The following values are all machine-learning estimates of the named functional's results, rather than calculations or measurements. Some random noise has been added.

Within estimated HSE06 hybrid DFT, the E$_b$ (neutral pair from neutral constituents, isolated defects minus complex) for the vacancy–tantalum complex (V$_{\mathrm{Si}}$–Ta$_{\mathrm{Si}}$) in hafnon (hafnium silicate) comes to 3.21 eV.
For the Sb-B pair (Sb_Se–B_i) in ZnSe, estimated HSE06 hybrid DFT gives the pair binding energy for neutral defects (energy cost of separating the pair) as 2.5 eV.
Modelling a vacancy–manganese defect pair (V_Hf–Mn_Si) in zircon-type hafnium orthosilicate with estimated HSE06 hybrid DFT, one finds that the complex binding energy (neutral pair from neutral constituents, positive if bound) is about 3.10 eV.
[estimated HSE06 hybrid DFT] The binding energy of the complex for neutral pair from neutral constituents (positive if bound) for a Sb–Te defect pair (Sb_N–Te_N) in β-trisilicon tetranitride is 0.76 eV.
Our estimated HSE06 hybrid DFT estimate of the binding energy Eb (> 0 is attractive) for neutral defects for a Hf interstitial neighboring O-site Sb (Hf_i–Sb_O) in A-La2O3 is 3.25 eV.
Method: estimated HSE06 hybrid DFT; property: complex binding energy (positive means attraction) for neutral pair from neutral constituents; structure: Te on O's site next to interstitial B in rutile TiO2 (P42/mnm); value: about -1.7 eV.
